ML-HSE06 predicts that Al$_2$Mn$_3$Te$_6$ (space group P$\bar{3}$1c) has a predicted E$_{gap}$ of 1.35 eV.
ML-HSE06 gives CaF$_{12}$In$_2$LiRu (space group P2$_1$/c) a predicted E$_{gap}$ of 2.86 eV.
an ML model of an optimally tuned hybrid with spin-orbit coupling predicts that NaLi2Re3SiO14 (space group Pmn21) has a predicted E$_{gap}$ of 7.11 eV.
ML-HSE06 predicts that AuS$_4$Tl$_2$ (space group Fd$\bar{3}$m) has a predicted E$_{gap}$ of 0.00 eV.
ML-HSE06 predicts that In$_3$KO$_8$Rb$_2$Sn (space group Cm) has a predicted E$_{gap}$ of 3.44 eV.
ML-HSE06 gives CdCu$_2$I$_4$ (space group P$\bar{4}$2m) a predicted E$_{gap}$ of 2.54 eV.
ML-HSE06 gives N$_2$O$_3$Y$_4$ (space group Cmcm) a predicted E$_{gap}$ of 2.43 eV.
ML-GW (G0W0 from r²SCAN) gives BBe$_4$PS$_4$ (space group Pmn2$_1$) a predicted E$_{gap}$ of 3.88 eV.
ML-HSE06 predicts that As$_8$Au$_7$F$_8$La$_8$Sc (space group Amm2) has a predicted E$_{gap}$ of 0.00 eV.
ML-HSE06 gives Nb$_2$Rh$_4$Ru$_{10}$Sb$_8$Ti$_9$ (space group P2/m) a predicted E$_{gap}$ of 0.16 eV.
ML-HSE06 gives Rb2Mg5As4 (space group Cmcm) a predicted E$_{gap}$ of 1.86 eV.
ML-HSE06 gives Co$_{15}$Ge$_8$O$_{36}$ (space group P$\bar{1}$) a predicted E$_{gap}$ of 2.56 eV.